Estimated by a model fitted to DFT

We ran surrogate HSE on an Al-for-Si substitution paired with an I-for-C substitution in zinc blende carborundum and found that its E_bind (positive means attraction) for EF at midgap is 1.99 eV.
We ran ML-estimated HSE on Br on O's site next to Zr on Hf's site in HfO2 (space group Pca21) (remark: shallow levels aren't counted) and found that its (3+/+) transition level above the valence band is 0.72 eV.